Estimates from a network trained on simulations for materials that may not exist:

Task: estimate the ML model of the study of a defect (r²SCAN, against HSE06's band edges) result for H at an interstitial site (Hᵢ) in triclinic ordered Ga₁.₇₅Al₀.₂₅O₃ (P1̄, no. 2) (remark: further charges may be stable).
Answer: formation energy of the defect with the Fermi level at mid-gap, under growth conditions that favour it 0.18 eV

Task: estimate the ML-DFT-r2SCAN result for orthorhombic IrRhGa₆ (Pmm2, no. 25).
Answer: B0 124 GPa

Q: What does ML-DFT-r2SCAN give for Mo3Ge on Ge(111)?
A: The interface energy is 1.36 J/m2.

Task: estimate the ML-DFT-r2SCAN result for triclinic La₈Ra₆Se₉O₉ (P1̄, no. 2) (remark: without LO-TO splitting).
Answer: highest-frequency Γ mode without LO–TO splitting 468 cm-1